ML-r²SCAN+rVV10 with HSE06 band edges gives Pm-3m BaZrO3(100) on Cmcm YBO3(100) a valence offset (film less substrate) of 0.4 eV.
an ML model of a dielectric-dependent hybrid + spin-orbit coupling predicts that the CaHfxSn1−xO3 (x = 0.75)/PbTiO3 heterojunction grown on KTaO3(001) (remark: this method failed a lab check) has an electron barrier from the first layer into the second of -2.7 eV.
ML-r2SCAN gives a-FeTaB (atomic ratio Fe:Ta:B = 78:15:7) (remark: a learned potential made the glass; the modulus is about 15% above a fully relaxed glass's) a Young's modulus of 151 GPa.
an ML model of the study of adsorption in HSE06+D4 (starting from r²SCAN's structures) gives the (1 3 1) surface of TlMnSc6ZrHf3S15 (space group Cmcm) an adsorption energy of H by HSE06+D4 of -0.6 eV.
ML-r2SCAN gives CuInHfSe3 (space group Cmcm) an electronic permittivity of 12.
ML-r2SCAN predicts that Co5U3B2 (space group P4/mbm) has an energy of formation of -0.2 eV per atom.
ML-r²SCAN+rVV10 with HSE06 band edges predicts that Fm-3m Al(111) on C2/m Y2Si2O7(110) (remark: this method failed a lab check) has an electron barrier of 1.6 eV.
ML-r2SCAN predicts that the (10-11) surface of ZnFe9Ge2 (space group P-3m1) has an adsorption energy of S by r2SCAN of -2.4 eV.
ML-r2SCAN gives Pb10Cu3Nb (space group I4/m) a shear modulus of 14 GPa.
ML-HSE06 gives the point defect S_P in Sr3P4 (space group Fdd2) (remark: further charges may be stable) a transition level above valence band (+1/0) of 0.6 eV.
ML-HSE06 gives the point defect Se_Si in AgLa3SiSe7 (space group P63) (remark: further charges may be stable) a transition level above valence band (+1/0) of 0.7 eV.
ML-r2SCAN predicts that AlMn6ZrSb5 (space group P-6m2) has a bulk modulus of 65 GPa.
ML-r²SCAN+rVV10 with HSE06 band edges gives Pm-3m CsCl(110) on F-43m InP(100) a valence offset (film less substrate) of -2.8 eV.
ML-r²SCAN+rVV10 gives bilayer Ta6PdS6 (remark: this method failed a lab check) a work of separation of 0.45 J/m².
ML-r2SCAN gives a-SiO2/(Ca,U)Ox/a-HfO2 (Ca:U = 50:50 in the interlayer) (remark: a learned potential made the glass; this method failed a lab check; the HfO2 is largely crystalline) a threshold shift of -0.38 V.
ML-r²SCAN+rVV10 predicts that the (0 0 1) surface of Cd2YNaTe4 (space group C2/m) has an ionization potential of 4.2 eV.
ML-r2SCAN gives the point defect V_N⁰ in Zn7B36N36 (space group Cm) (in the nitrogen-rich limit) a defect formation energy of 5.6 eV.
ML-r²SCAN+rVV10 with HSE06 band edges predicts that the R-3m Sb(01-15)/F-43m ZnTe(100) interface (remark: this method failed a lab check) has an electron barrier of 1.6 eV.
an ML model of a dielectric-dependent hybrid + spin-orbit coupling gives the β-Ga2O3/β-(AlxGa1−x)2O3 (x = 0.75) heterojunction grown on β-Al0.25In0.25Ga1.5O3(010) (remark: this method failed a lab check) an electron barrier from the first layer into the second of 1.4 eV.
ML-r²SCAN+rVV10 predicts that CdHoCsSe3 (space group P1) has a mean electron mass of 0.5 electron masses.
ML-r²SCAN+rVV10 with HSE06 band edges gives Fm-3m Mg2Ge(111) on Fm-3m BaS(100) a valence offset (film less substrate) of 2.7 eV.
ML-r²SCAN with hybrid band edges predicts that amorphous Sc0.5La0.5O1.09N0.27 on GaN (remark: a learned potential made the glass; this method failed a lab check) has an electron barrier of 1.2 eV.
ML-r²SCAN+rVV10 predicts that amorphous Ga50Sb42Al8 oxide (remark: a learned potential made the glass) has a formation energy of -1.9 eV/atom.
ML-r²SCAN with HSE06 band edges gives C on O's site in Ba2ZrO4 (space group I4/mmm) (in the growth that favours it most) (remark: further charges may be stable) a formation energy with Fermi level in mid gap of 3.0 eV.
ML-r²SCAN+U gives Mo2Fe3MnNp2Sr4O16 (space group P-1) a mean electron mass of 8 electron masses.
ML-r2SCAN predicts that Li4AgF5 (space group R-3m) has an energy of formation of -2.7 eV per atom.
ML-r2SCAN gives crystalline WBaN2 on amorphous ZrO2 with 7 O/nm² between them (remark: a learned potential made the glass) a unrelaxed work of separation of 3.1 J/m².
ML-r²SCAN with HSE06's shift gives non-crystalline Al–P–O–N (28.5 at.% Al, 11.6 at.% P, 35.9 at.% O and 23.9 at.% N) (remark: a learned potential made the glass; this method failed a lab check) a predicted Tauc gap of 5.1 eV.
ML-r²SCAN+rVV10 with HSE06 band edges predicts that monolayer phosphorene on Nb(110) (remark: this method failed a lab check) has an electron barrier of 0.6 eV.
ML-r²SCAN+rVV10 with HSE06 band edges predicts that the Fm-3m Au(110)/Cmcm BaZnOS(010) interface (remark: this method failed a lab check) has an electron barrier of 1.3 eV.
ML-r²SCAN+rVV10 predicts that Ag3Nb5Cs2S10O35 (space group P21) has a predicted band gap of 1.9 eV.
ML-RPBE gives the (11-20) surface of SnInTi2C (space group R3m) an adsorption energy of CH3 by RPBE of 0.3 eV.